ML-r2SCAN+rVV10 predicts that Sc3Ge3Te13Au4 in P-42m has a shear modulus of 12.6 GPa.